{"formula": "TiAl-terminated Ti₃AlN (001) with a palladium (111) overlayer", "xc": "ML-r2SCAN+rVV10", "remark": "this method failed a lab check", "W_sep [J m-2]": 4.8}
{"formula": "iridium monosilicide (011) with a gallium (010) overlayer", "xc": "ML-r2SCAN+rVV10", "remark": "this method failed a lab check", "W_sep [J m-2]": 2.4}
{"formula": "Sn-terminated calcium stannate (010) with a nickel monoaluminide (110) overlayer", "xc": "ML-r2SCAN+rVV10", "remark": "this method failed a lab check", "W_sep [J m-2]": 2.0}
{"formula": "Ag(111) on Ta2Si(101) (CuAl2 structure)", "xc": "ML-r2SCAN+rVV10", "remark": "this method failed a lab check", "W_sep [J m-2]": 2.6}
{"formula": "palladium silicide (101̄1) with an yttrium (0001) overlayer", "xc": "ML-r2SCAN+rVV10", "remark": "this method failed a lab check", "W_sep [J m-2]": 3.3}
{"formula": "molybdenum dioxide (1̄01) with a tungsten (110) overlayer", "xc": "ML-r2SCAN+rVV10", "remark": "this method failed a lab check", "W_sep [J m-2]": 3.0}
{"formula": "In(101) on Mo2N(101) (anti-anatase structure)", "xc": "ML-r2SCAN+rVV10", "remark": "this method failed a lab check", "W_sep [J m-2]": 2.1}
{"formula": "yttrium tantalate (1̄11) with a lead (111) overlayer", "xc": "ML-r2SCAN+rVV10", "remark": "this method failed a lab check", "W_sep [J m-2]": 0.4}
{"formula": "yttrium disilicate (111) with a lithium (110) overlayer", "xc": "ML-r2SCAN+rVV10", "remark": "this method failed a lab check", "W_sep [J m-2]": 1.0}
{"formula": "lithium phosphate (110) with a tin (100) overlayer", "xc": "ML-r2SCAN+rVV10", "remark": "this method failed a lab check", "W_sep [J m-2]": 0.3}
{"formula": "Ba(110) on YB6(111) (calcium hexaboride structure)", "xc": "ML-r2SCAN+rVV10", "remark": "this method failed a lab check", "W_sep [J m-2]": 1.4}
{"formula": "C49-structured titanium disilicide (001) with a rhenium (0001) overlayer", "xc": "ML-r2SCAN+rVV10", "remark": "this method failed a lab check", "W_sep [J m-2]": 4.5}